Machine-learning estimates, not calculations

* 3C-GaP, complex of a substitutional N impurity at the P site and a substitutional Br impurity at the P site: ML-estimated HSE06 (remark: shallow levels aren't counted) (2+/+) defect level above the top of the valence band 1.47 eV
* 4H-SiC (space group P63mc), interstitial N next to interstitial Na: ML-predicted HSE06 (remark: shallow levels aren't counted) (2+/+) defect level above the top of the valence band 0.45 eV
* zinc-blende AlAs (space group F-43m), F on As's site next to Zr on Al's site: ML-estimated HSE06 (remark: shallow levels aren't counted) (2+/+) defect level above the top of the valence band 0.43 eV
* diamond cubic Si, complex of C at an interstitial site and a Cd substitutional: ML-predicted HSE06 (remark: shallow levels aren't counted) (0/-) defect level above the top of the valence band 0.74 eV
* monoclinic ZrO2 (space group P2_1/c), complex of a substitutional Se impurity at the O site and a substitutional Ge impurity at the Zr site: surrogate HSE06 (remark: shallow levels aren't counted) (0/2-) defect level above the top of the valence band 4.01 eV
* β-Ga2O3 (space group C2/m), complex of a substitutional Zn impurity at the Ga site and a substitutional In impurity at the Ga site: ML-estimated HSE06 (remark: shallow levels aren't counted) (+/0) defect level above the top of the valence band 0.65 eV
* 2H-MoS2, complex of Co at an interstitial site and the Mo vacancy: surrogate HSE06 (remark: shallow levels aren't counted) (-/2-) defect level above the top of the valence band 0.96 eV
* alpha-Al2O3 (space group R-3c), Nb on Al's site next to interstitial F: ML-estimated HSE06 (remark: shallow levels aren't counted) (+/0) defect level above the top of the valence band 4.21 eV
* fluorite CeO2, complex of a substitutional W impurity at the Ce site and a substitutional Sc impurity at the Ce site: ML-predicted HSE06 (remark: shallow levels aren't counted) (+/0) defect level above the top of the valence band 2.9 eV
* antiferrodistortive SrTiO3, complex of antisite O on the Ti sublattice and a substitutional Fe impurity at the Ti site: estimated HSE06 (remark: shallow levels aren't counted) (4+/3+) defect level above the top of the valence band 0.32 eV
* cubic GaAs, complex of Ni at an interstitial site and F at an interstitial site: surrogate HSE06 (remark: shallow levels aren't counted) (0/-) defect level above the top of the valence band 0.54 eV
* wurtzite GaN (space group P63mc), Be on Ga's site next to interstitial O: ML-estimated HSE06 (remark: shallow levels aren't counted) (0/-) defect level above the top of the valence band 1.11 eV